Properties predicted by machine learning for possibly hypothetical materials

SrCN2 (01-12) with a Ga2AsP (100) [zincblende (110)] overlayer by ML-r2SCAN+rVV10 => shortest distance across 2.1 Å